Learned estimates of DFT results for possibly hypothetical materials:

| compound | symmetry | system | functional | remark | result |
|---|---|---|---|---|---|
| Ge₉N₁₀O₃ | P6₃/m | oxygen on the germanium site (O_Ge), at the chemical potential limit most favorable to the defect | ML-r2SCAN with HSE06 band edges | further charges may be stable | formation energy with the Fermi level at midgap 6.95 eV |
| amorphous Si61Hf22Fe17 oxynitride with 34% N | - | - | ML-r²SCAN | a learned potential made the glass | static relative permittivity 9.6 |
| Hf₂N₄Si | P2₁/c | - | ML-r²SCAN | - | E_form -1.63 eV atom⁻¹ |
| TaSn₂ deposited on diamond(111) | - | - | ML-r2SCAN with HSE06 band edges | this method failed a lab check | Schottky barrier Φ_n 4.04 eV |
| Na12V3PS12O4 | Cmc21 | (100) surface, from the bulk band edges | ML-r²SCAN | - | valence band maximum below the vacuum level 4.97 eV |
| Am₃Bi₃MoO₁₂ | R3̄ | - | ML-HSE06 | - | predicted energy band gap 1.53 eV |
| GeSiSbSe glass (atomic ratio Ge:Si:Sb:Se = 7:20:25:48) | - | - | ML-HSE06 | a learned potential made the glass | predicted electronic gap not counting tail states 1.95 eV |
| yttrium borate | P1̄ | - | ML-r2SCAN0 | - | ε_∞ 3.04 |
| SSc₂Te₂ | Ibca | - | ML-HSE06 | - | predicted energy band gap 0.56 eV |
| Pnma SnS(100) on Pm-3m CsCl(110) | - | - | ML-r2SCAN+rVV10 | this method failed a lab check | ideal work of separation (W_sep) 0.28 J m⁻² |
| CaGaSi | P6̄m2 | - | ML-r²SCAN | - | compression modulus 62 GPa |
| BiLaO₆Sr₂ | R3̄ | neutral lanthanum vacancy (V_La), La-rich | ML-r²SCAN | - | E_form 12.47 eV |
| terbium niobate | P2/c | Tb/Nb site exchange, charge: 0 | ML-r²SCAN | - | ΔE for site exchange of a nearby atom pair 2.52 eV |
| Ba2EuB6O12 | R-3 | (11-20) surface | ML-RPBE | - | ΔE_COOH* (RPBE) -0.74 eV |
| N₃O₂P₂Sc | P2₁/c | Sc/P site exchange, charge: 0 | ML-r²SCAN | - | ΔE for site exchange of a nearby atom pair 4.54 eV |
| NbMnGe deposited on BAs(110) | - | - | ML-r²SCAN | - | interfacial energy 1.70 J m⁻² |